Approximate values: calculated results with some random noise added.

Density functional theory with approximate HSE06 with spin–orbit coupling puts the segregation energy from the bulk for the P-doped a-Ti0.50(Si,Ge)0.50/Si0.5Ge0.5 contact (sample 2, dopant on Ge site 1 in plane 2, with 2 Ge and 2 Si neighbors) at -0.9 eV.
If you need the segregation energy from the bulk for In for Si in plane 2 (site 4, with 4 Si as neighbours) at a contact of amorphous Ti0.50Si0.50 on Si, sample 10, approximate r²SCAN (VASP, relaxed, spin orbit: False) gives about -0.99 eV.
Approximate r²SCAN (VASP, relaxed) puts the segregation energy from the bulk for S substituting for Ge in the film of an amorphous Ti0.50(Si,Ge)0.50 contact on Si0.5Ge0.5 (site 6, 3 Ti and 4 Ge neighbors, sample 1) at about -2.17 eV.
Property: segregation energy from the bulk; system: B for Ge in plane 3 (site 3, with 2 Ge and 2 Si as neighbours) at a contact of amorphous Ti0.50(Si,Ge)0.50 on Si0.5Ge0.5, sample 1; approximate r²SCAN (Ansatz, unrelaxed, k points: 4) value: about -0.14 eV.
Method: approximate HSE06 with spin–orbit coupling; property: segregation energy from the bulk; structure: the Si0.5Ge0.5/amorphous Ti0.33(Si,Ge)0.67 interface (sample 2) with Sn in place of Si at site 1 of layer 1 (neighboring atoms: 2 Ge and 2 Si); value: -0.08 eV.
[approximate HSE06 with spin–orbit coupling] The segregation energy from the bulk for the Sb-doped a-Ti0.50(Si,Ge)0.50/Si0.5Ge0.5 contact (sample 2, dopant on Ge site 3 in plane 4, with 1 Ge and 3 Si neighbors) is about -0.3 eV.
According to approximate r²SCAN (VASP, relaxed), the segregation energy from the bulk for Sb for Si in the film (site 10, with 6 Ti, 1 Ge and 1 Si as neighbours) at a contact of amorphous Ti0.33(Si,Ge)0.67 on Si0.5Ge0.5, sample 1 equals -0.4 eV.
The value we adopt for the approximate r²SCAN (VASP, relaxed) segregation energy from the bulk of B for Si in plane 1 (site 1, with 4 Si as neighbours) at a contact of amorphous Y0.33Si0.67 on Si, sample 4 is about 0.21 eV.
The entry for the As-doped a-Ti0.50(Si,Ge)0.50/Si0.5Ge0.5 contact (sample 7, dopant on Ge site 2 in plane 1, with 2 Ge and 2 Si neighbors) records the approximate HSE06 with spin–orbit coupling (Ansatz) segregation energy from the bulk as -0.9 eV.
Method: approximate r²SCAN (VASP, relaxed); property: segregation energy from the bulk; structure: a substitutional selenium impurity at the amorphous-Ti0.50Si0.50-on-Si contact (sample 23, atomic plane 1, Si site 3, first shell of 3 Ti and 3 Si); value: about -2.40 eV.
The approximate HSE06 with spin–orbit coupling functional places the segregation energy from the bulk for a substitutional boron impurity at the amorphous-Co0.50Si0.50-on-Si contact (sample 4, atomic plane 1, Si site 3, first shell of 3 Co and 2 Si) at 0.21 eV.
Note that the approximate r²SCAN (VASP, relaxed) segregation energy from the bulk for the P-doped a-Ti0.33(Si,Ge)0.67/Si0.5Ge0.5 contact (sample 3, dopant on Ge site 3 in plane 2, with 1 Ge and 3 Si neighbors) is about -0.92 eV.
Modelling the Si0.5Ge0.5/amorphous Ti0.50(Si,Ge)0.50 interface (sample 13) with B in place of Si at site 1 of layer 3 (neighboring atoms: 1 Ge and 3 Si) with approximate HSE06 with spin–orbit coupling, one finds that the segregation energy from the bulk is about -0.38 eV.
In this work, the segregation energy from the bulk for the P_Si defect at film site 1 of Si/a-Ti0.50Si0.50 interface sample 4 (coordination environment: 1 Ti, 3 Si) at the approximate HSE06 (VASP, unrelaxed, k points: 2) level is -0.52 eV.
For the segregation energy from the bulk of the In-doped a-Ti0.33(Si,Ge)0.67/Si0.5Ge0.5 contact (sample 3, dopant on Ge site 3 in plane 2, with 1 Ge and 3 Si neighbors), approximate r²SCAN (VASP, relaxed) yields -0.06 eV.
